# Neural-network predictions for materials that may not exist

1. Zn<sub>0.31</sub>In<sub>0.28</sub>Ga<sub>0.23</sub>Al<sub>0.18</sub>O<sub>1.345</sub> glass: ML-DFT (r2SCAN) (remark: a learned potential made the glass) static dielectric constant 12.6
2. SiGeCaO<sub>x</sub>N<sub>y</sub> glass (Si:Ge:Ca = 48:46:6, O:N = 51:49): ML-DFT (r2SCAN) (remark: a learned potential made the glass) static dielectric constant 8.3
3. Si<sub>0.65</sub>Al<sub>0.21</sub>In<sub>0.14</sub>O<sub>1.825</sub> glass: ML-DFT (r2SCAN) (remark: a learned potential made the glass) static dielectric constant 5.72
4. amorphous W66Hf19Sb15 oxide: ML-DFT (r2SCAN) (remark: a learned potential made the glass) static dielectric constant 11.2
5. SiYO<sub>x</sub>N<sub>y</sub> glass (Si:Y = 82:18, O:N = 66:34): ML-DFT (r2SCAN) (remark: a learned potential made the glass) static dielectric constant 8.0
6. ZrMgO<sub>x</sub>N<sub>y</sub> glass (Zr:Mg = 85:15, O:N = 60:40): ML-DFT (r2SCAN) (remark: a learned potential made the glass) static dielectric constant 26.7
7. amorphous Y2O3-SiO2-Al2O3-B2O3 (molar ratio 28.3:55.1:10.1:6.5): ML-DFT (r2SCAN) (remark: a learned potential made the glass) static dielectric constant 9.8
8. In<sub>0.74</sub>W<sub>0.26</sub>O<sub>1.89</sub> glass: ML-DFT (r2SCAN) (remark: a learned potential made the glass) static dielectric constant 16.3